Rough figures, taken from calculations and perturbed at random.

In approximate r2SCAN with HSE06 band edges, the Schottky barrier height for electrons associated with Au on top of InGaAs2(001) (remark: this method failed a lab check: a barrier's change between two contacts on one III–V crystal; this method failed a lab check: a barrier's change between two nitrides or other such compounds on Si or Ge) is 0.5 eV.
This section concerns a vacancy–Li defect pair (V(Ga)–Li(Zn)) in GaInO4Zn (P2/m, alloy with ordered site occupancy) (remark: Li_Zn–v_Ga(0) can rearrange into a lower defect; Li_Zn–v_Ga can rearrange into a lower defect; the host may rearrange around v_Ga(0); v_Ga can rearrange into a lower defect), whose pairing energy (neutral defects, energy cost of separating the pair) in approximate HSE is about 1.46 eV.
According to approximate r2SCAN (Ansatz, relaxing), the segregation energy normalized by the number of defects for a Σ7(111) twist GB in copper containing substitutional phosphorus at the compressed site equals about -0.5 eV.
Approximate HSE | a Sc–N defect pair (Sc(Hf)–N(O)) in ordered Hf0.5Zr0.5O2 (Pc, alloy with ordered site occupancy) | pairing energy (N(O)^- + Sc(Hf)^- -> (N(O)-Sc(Hf))^2-, energy cost of separating the pair) | 0.1 eV
The value we adopt for the approximate HSE pairing energy (neutral defects, energy cost of separating the pair) of an O–Be defect pair (O(C)–Be(Si)) in 4H-CSi is 6.01 eV.
The approximate r²SCAN functional places the Eb (solute–vacancy, positive = attractive) for Zr migration by the vacancy mechanism in Ti (P63/mmc, hcp, on Ti's site, paired with a vacancy of Ti) at 0.19 eV.
In this work, the trap depth Ec − Et (5+/4+) for a Ti–N defect pair (Ti(Ga)–N(O)) in β-Ga2O3 (C2/m) (remark: N_O–Ti_Ga(+5) may not be converged; N_O–Ti_Ga(+4) may not be converged; the host may rearrange around N_O–Ti_Ga(+5)) at the approximate HSE level is about 3.97 eV.
Result for a Zn–Sb defect pair (Zn(Sn)–Sb(Sn)) in rutile O2Sn (P42/mnm), approximate HSE level, pairing energy (neutral defects, energy cost of separating the pair): 2.6 eV.
The approximate r²SCAN data give the Eb (solute–vacancy, positive = attractive) for vacancy-assisted diffusion of substitutional Mg on Ta sites in Ta (Im-3m, bcc) as about 0.25 eV.
Evaluating the minimum energy found with respect to the nearest pair for charge -2 and defect–defect distance 3.23 Å for a Li–As defect pair (Li(Ga)–As(N)) in GaN (remark: As_N–Li_Ga can rearrange into a lower defect) with approximate r²SCAN gives about 0.15 eV.
Going by approximate HSE06 with spin–orbit coupling, the conduction-band offset (Al0.25Ga0.75As0.5625P0.4375 minus Al0.6875Ga0.3125As0.375P0.625) for the Al0.6875Ga0.3125As0.375P0.625/Al0.25Ga0.75As0.5625P0.4375 heterojunction, (001) orientation, at the in-plane lattice constant of AlP should be 0.4 eV.
Question: For La-site Hf (Hf(La)) in hexagonal La2O3 (P-3m1) (remark: a level of Hf_La(0) may be missing), what is the metastable trap depth Ec − Et (0/−) in approximate HSE? Answer: 0.26 eV.
The Schottky barrier height for holes that approximate r2SCAN with HSE06 band edges assigns to VIr3 on top of GaN(10-10) (remark: this method failed its lab check) is about 2.52 eV.
The approximate HSE06 with spin–orbit coupling conduction-band offset (In0.0625Al0.0625Ga0.875N minus GaN) for the GaN/In0.0625Al0.0625Ga0.875N heterojunction, (10−10) orientation, at the in-plane lattice constant of GaN is -0.06 eV.
With approximate r2SCAN (VASP, relaxed, k points: 4), the impurity segregation energy from the bulk for B for Si in plane 3 (site 1, with 4 Si as neighbours) at a contact of amorphous Co0.50Si0.50 on Si, sample 3 is about -0.36 eV.
Question: For a vacancy–C defect pair (V(N)–C(B)) in cubic BN (remark: C_B–v_N can rearrange into a lower defect; v_N can rearrange into a lower defect), what is the pairing energy (C(B)^+ + V(N)^+ -> (C(B)-V(N))^2+, energy cost of separating the pair) in approximate r²SCAN? Answer: about -0.1 eV.
The approximate dielectric-dependent hybrid with spin–orbit coupling valence-band offset (β-Al0.75Ga1.25O3 minus β-Al0.25Ga1.75O3) for the β-Al0.75Ga1.25O3/β-Al0.25Ga1.75O3 heterojunction, (010) orientation, at the in-plane lattice constant of β-Ga2O3 (remark: this method failed a lab check: barrier for holes) is 0.16 eV.
The value we adopt for the approximate HSE metastable trap level Et − Ev (+/0) of a H–vacancy defect pair (H(i)–V(N)) in h-BN is about 0.58 eV.
